compound & space group & case & theory & remark & result \\
\hline
Ti₅Fe₇SiGe₂B₂ & P3 & - & ML-PBEsol & - & formation energy -0.63 eV per atom \\
melt-quenched amorphous Ga₁₉Si₁₂Te₆₉ (at.%) & - & - & ML-r²SCAN+D3 & a learned potential made the glass & form. energy -0.09 eV per atom \\
InP₁₋ₓSbₓ (x = 0.625)/Hg₀.₆₈₇₅Cd₀.₃₁₂₅Se₀.₁₈₇₅Te₀.₈₁₂₅ heterojunction, (001) orientation, at the in-plane lattice constant of In₀.₈₇₅Ga₀.₁₂₅Sb & - & - & ML-HSE06+SOC & this method failed a lab check & conduction band offset of Hg₀.₆₈₇₅Cd₀.₃₁₂₅Se₀.₁₈₇₅Te₀.₈₁₂₅ with respect to InP₀.₃₇₅Sb₀.₆₂₅ -0.23 eV \\
Fr₂PuO₃ & Cmc2₁ & - & ML-r²SCAN & - & hole effective mass 6.3 m₀ \\
monolayer PtS2 on Cr(100) & - & - & ML-r²SCAN+rVV10 with HSE06 band edges & this method failed a lab check & ΦBn 1.89 eV \\
a-SiO₂/(Zr,Gd)Ox/a-HfO₂ (Zr:Gd = 75:25 in the interlayer) & - & - & ML-r²SCAN & a learned potential made the glass; this method failed a lab check; the HfO2 is largely crystalline & Vth shift -0.167 V \\
antimony sesquioxide & C2/m & O hopping between interstitial positions, path: the easiest & ML-HSE06 on a learned potential's paths & - & migration barrier 0.70 eV \\
monolayer PdS2 on CoSi2(110) & - & - & ML-r²SCAN+rVV10 with HSE06 band edges & this method failed a lab check & ΦBn 0.82 eV \\
melt-quenched amorphous SiO₂–K₂O (78.8 mol% SiO₂, 21.2 mol% K₂O) & - & - & ML-r²SCAN+rVV10 & a learned potential made the glass & mass density (ρ) 2.28 g/cc \\
Pd₂Pt (0 1 3) & Immm & - & ML-r²SCAN+rVV10 & - & work function 5.36 eV \\
Rb2Cd2Si2O7 & P-31m & - & ML-r²SCAN, quasi-harmonic to first order & - & average linear CTE at 300 K (r2SCAN) 10.8 ×10⁻⁶ K⁻¹ \\
Ba₅OS₄ & I4 & La atom occupying a Ba lattice site (LaBa), at the chemical potential limit most favorable to the defect & ML-r²SCAN with HSE06 band edges & further charges may be stable & formation energy for EF in the middle of the band gap -1.19 eV \\
Ag₅SbTe₆ & C2/m & - & ML-r²SCAN+rVV10 & - & predicted bandgap 0.00 eV \\
β-(InₓGa₁₋ₓ)₂O₃ (x = 0.25)/β-(AlₓGa₁₋ₓ)₂O₃ (x = 0.25) heterojunction, (010) orientation, at the in-plane lattice constant of β-In₀.₂₅Ga₁.₇₅O₃ & - & - & an ML model of a dielectric-dependent hybrid+SOC & this method failed a lab check & valence band offset of β-In₀.₅Ga₁.₅O₃ with respect to β-Al₀.₅Ga₁.₅O₃ -0.07 eV \\
Li4Al8Nb3VN16 & P21 & N vacancy & ML-r²SCAN with HSE06 band edges & further charges may be stable & (0/-1) defect level above the top of the valence band 3.59 eV \\
K₃BP₂ & P4/mbm & - & ML-r²SCAN & - & K0 20.6 GPa \\
Ca₂PbF₆ & P6̄ & - & ML-r²SCAN+rVV10 & - & predicted bandgap 5.60 eV \\
Fm-3m LaSb(100) on F-43m ScPtSb(110) & - & - & ML-r²SCAN+rVV10 & this method failed a lab check & interfacial work of separation 1.34 J/m² \\
Ca₃NiO₄ (0 0 1) & Pmmm & from the bulk band edges & ML-r²SCAN & - & ionization potential 3.75 eV \\
NaAg₂TaSeTe₃ & Pmn2₁ & - & ML-HSE06 & - & predicted bandgap 1.90 eV \\
Y₅Pd₂ & C2/c & - & ML-r²SCAN & - & modulus of rigidity (G) 17.1 GPa \\
Cs₂CdP₂O₇ & Pnma & - & ML-r²SCAN & - & CBM effective mass 0.54 m₀ \\
MoZrF₆·5H₂O & C2 & - & ML-r²SCAN+U+rVV10 and HSE06 & - & static k value 6.6 \\
LiCeClF₄ & C2/m & - & ML-r²SCAN & - & CBM effective mass 37 m₀ \\